ML-HSE06 + spin-orbit coupling gives a Si$_{0.25}$Ge$_{0.75}$/Si$_{0.15625}$Ge$_{0.84375}$ heterostructure grown on Si$_{0.5}$Ge$_{0.5}$(001) (remark: this method failed a lab check) a conduction-band edge of Si$_{0.15625}$Ge$_{0.84375}$ above that of Si$_{0.25}$Ge$_{0.75}$ of 0.04 eV.